Task: estimate the ML-r2SCAN+rVV10 result for Ge-S-Sb glass (39 at.% S and 12 at.% Sb, balance Ge) (remark: a learned potential made the glass).
Answer: Young's modulus 41.3 GPa

Q: What does ML-r2SCAN+rVV10 give for LaSiON glass (32.4 at.% La, 10.2 at.% Si, 33.8 at.% O and 23.5 at.% N) (remark: a learned potential made the glass)?
A: The Young's modulus is 82 GPa.

Q: What does ML-r2SCAN give for amorphous Fe63Cu28Zr9 (remark: a learned potential made the glass; the modulus is about 15% above a fully relaxed glass's)?
A: The Young's modulus is 120 GPa.

Task: estimate the ML-r2SCAN+rVV10 result for Te-Ti-Se-Sb glass (21 at.% Ti, 19 at.% Se and 18 at.% Sb, balance Te) (remark: a learned potential made the glass).
Answer: Young's modulus 27.5 GPa

Q: What does ML-r2SCAN+rVV10 give for S-Ge-Se glass (18 at.% Ge and 11 at.% Se, balance S) (remark: a learned potential made the glass)?
A: The Young's modulus is 11.1 GPa.

Q: What does ML-r2SCAN give for Mo-Co-B glass (14 at.% Co and 10 at.% B, balance Mo) (remark: a learned potential made the glass; the modulus is about 15% above a fully relaxed glass's)?
A: The Young's modulus is 182 GPa.

Task: estimate the ML-r2SCAN+rVV10 result for amorphous P15Se85 (remark: a learned potential made the glass).
Answer: Young's modulus 12.7 GPa

Task: estimate the ML-r2SCAN result for Co-Ni-Hf glass (24 at.% Ni and 23 at.% Hf, balance Co) (remark: a learned potential made the glass; the modulus is about 15% above a fully relaxed glass's).
Answer: Young's modulus 138 GPa

Task: estimate the ML-r2SCAN result for Zr-Hf-N-Cu glass (20 at.% Hf, 13 at.% N and 5 at.% Cu, balance Zr) (remark: a learned potential made the glass; the modulus is about 15% above a fully relaxed glass's).
Answer: Young's modulus 93 GPa

Q: What does ML-r2SCAN+rVV10 give for Sb-Ge-Te-As glass (27 at.% Ge, 24 at.% Te and 21 at.% As, balance Sb) (remark: a learned potential made the glass)?
A: The Young's modulus is 32.6 GPa.

Task: estimate the ML-r2SCAN+rVV10 result for amorphous Ni76Si24 oxide (remark: a learned potential made the glass).
Answer: Young's modulus 94 GPa

Q: What does ML-r2SCAN+rVV10 give for amorphous Ga36Zn35As29 oxide (remark: a learned potential made the glass)?
A: The Young's modulus is 83 GPa.